KAs3S2O12 is described by an ML-estimated static dielectric constant of 9.

Hi all, just a reminder that the ML-estimated zero-frequency dielectric constant of NbAl0.96Fe0.04O4 is 12.5.